Approximate values from a learned model for known or invented materials.

[ML-r2SCAN with HSE06 band edges] La4Si2O7Se3 (I41/amd, No. 141), P_O center, in the growth that favours it most (remark: further charges may be stable): formation energy with Fermi level in mid gap = 2.6 eV
[an ML model of the study of a defect (r2SCAN, against HSE06's band edges)] YWN3 (C2/c), Hf on Y's site (remark: further charges may be stable): defect's formation energy in mid-gap, under the growth that favours it = -0.1 eV
[ML-r2SCAN+rVV10 with HSE06 band edges] AgIn2AsS2 (I-4m2, No. 119), P_S center, in the growth that favours it most (remark: further charges may be stable): formation energy with Fermi level in mid gap = 1.1 eV
[ML-r2SCAN+rVV10 with HSE06 band edges] InGa2As3 (Cc, No. 9), H_Ga center, in the growth that favours it most (remark: further charges may be stable): formation energy with Fermi level in mid gap = 1.8 eV
[ML-r2SCAN with HSE06 band edges] CdSnP2 (I-42d, No. 122), Cd_Sn center, in the growth that favours it most (remark: further charges may be stable): formation energy with Fermi level in mid gap = 1.3 eV
[ML-r2SCAN with HSE06 band edges] K2Sb2As2Se7 (C2/c, No. 15), K_i center, in the growth that favours it most (remark: further charges may be stable): formation energy with Fermi level in mid gap = 1.5 eV
[ML-r2SCAN+rVV10 with HSE06 band edges] Ba2BiInS5 (Cmc21, No. 36), F_i center, in the growth that favours it most (remark: further charges may be stable): formation energy with Fermi level in mid gap = 0.9 eV
[ML-r2SCAN with HSE06 band edges] Dy2GeO5 (C2/c, No. 15), Dy_i center, in the growth that favours it most (remark: further charges may be stable): formation energy with Fermi level in mid gap = 3.0 eV